{"compound": "amorphous K-Si-O (cation ratio K:Si = 93:7)", "method": "ML-r²SCAN+rVV10", "remark": "a learned potential made the glass", "mass density ρ_m [g/cc]": 3.05}
{"compound": "amorphous Se-Y (22 at.% Y, balance Se)", "method": "ML-r²SCAN+rVV10", "remark": "a learned potential made the glass", "mass density ρ_m [g/cc]": 4.77}
{"compound": "amorphous calcium germanium oxide (Ca0.63Ge0.37O1.37)", "method": "ML-r²SCAN+rVV10", "remark": "a learned potential made the glass", "mass density ρ_m [g/cc]": 3.67}
{"compound": "amorphous Bi56Ta36Hf8 oxide", "method": "ML-r²SCAN+rVV10", "remark": "a learned potential made the glass", "mass density ρ_m [g/cc]": 8.52}
{"compound": "amorphous Si72Mg22B6 oxynitride with 35% N", "method": "ML-r²SCAN+rVV10", "remark": "a learned potential made the glass", "mass density ρ_m [g/cc]": 2.69}
{"compound": "amorphous niobium lead titanium oxide (Nb0.61Pb0.22Ti0.17O2.085)", "method": "ML-r²SCAN+rVV10", "remark": "a learned potential made the glass", "mass density ρ_m [g/cc]": 5.22}
{"compound": "amorphous Ta-Si-Nb-O (cation ratio Ta:Si:Nb = 77:18:5)", "method": "ML-r²SCAN+rVV10", "remark": "a learned potential made the glass", "mass density ρ_m [g/cc]": 6.37}
{"compound": "amorphous Ge28.1Al11.5O34.4N26", "method": "ML-r²SCAN+rVV10", "remark": "a learned potential made the glass", "mass density ρ_m [g/cc]": 4.26}
{"compound": "amorphous Si32.1Al6.1O39N22.9", "method": "ML-r²SCAN+rVV10", "remark": "a learned potential made the glass", "mass density ρ_m [g/cc]": 2.70}
{"compound": "amorphous Hf83Zr17 oxide", "method": "ML-r²SCAN+rVV10", "remark": "a learned potential made the glass", "mass density ρ_m [g/cc]": 8.86}
{"compound": "amorphous (Hf0.78Ti0.22)O2", "method": "ML-r²SCAN+rVV10", "remark": "a learned potential made the glass", "mass density ρ_m [g/cc]": 8.40}
{"compound": "amorphous tantalum hafnium titanium oxide (Ta0.55Hf0.29Ti0.16O2.275)", "method": "ML-r²SCAN+rVV10", "remark": "a learned potential made the glass", "mass density ρ_m [g/cc]": 7.62}
{"compound": "amorphous Fe-Co-B (24 at.% Co and 7 at.% B, balance Fe)", "method": "ML-r2SCAN", "remark": "a learned potential made the glass", "mass density ρ_m [g/cc]": 7.81}
{"compound": "TiGaAlOx glass (Ti:Ga:Al = 58:25:17)", "method": "ML-r²SCAN+rVV10", "remark": "a learned potential made the glass", "mass density ρ_m [g/cc]": 4.08}
{"compound": "amorphous Zr22.8Nb11.2O50.8N15.2", "method": "ML-r²SCAN+rVV10", "remark": "a learned potential made the glass", "mass density ρ_m [g/cc]": 5.45}
{"compound": "amorphous Ti-Sn-Y-O (cation ratio Ti:Sn:Y = 79:14:7)", "method": "ML-r²SCAN+rVV10", "remark": "a learned potential made the glass", "mass density ρ_m [g/cc]": 4.46}
{"compound": "amorphous As30Ge18Se35La17", "method": "ML-r²SCAN+rVV10", "remark": "a learned potential made the glass", "mass density ρ_m [g/cc]": 5.18}
{"compound": "amorphous Sb56Y29Al15 oxynitride with 66% N", "method": "ML-r²SCAN+rVV10", "remark": "a learned potential made the glass", "mass density ρ_m [g/cc]": 5.47}
{"compound": "amorphous Y51Mo49 oxide", "method": "ML-r²SCAN+rVV10", "remark": "a learned potential made the glass", "mass density ρ_m [g/cc]": 5.37}
{"compound": "amorphous B72Si16Al12 oxide", "method": "ML-r²SCAN+rVV10", "remark": "a learned potential made the glass", "mass density ρ_m [g/cc]": 2.05}
{"compound": "amorphous (Te0.84Si0.16)O2", "method": "ML-r²SCAN+rVV10", "remark": "a learned potential made the glass", "mass density ρ_m [g/cc]": 5.18}
{"compound": "amorphous Ti42Zr30Si16Nb12 oxide", "method": "ML-r²SCAN+rVV10", "remark": "a learned potential made the glass", "mass density ρ_m [g/cc]": 4.23}
{"compound": "amorphous Y51La36Si13 oxynitride with 39% N", "method": "ML-r²SCAN+rVV10", "remark": "a learned potential made the glass", "mass density ρ_m [g/cc]": 5.37}
{"compound": "amorphous Fe34Co31Ta23Ni12", "method": "ML-r2SCAN", "remark": "a learned potential made the glass", "mass density ρ_m [g/cc]": 11.19}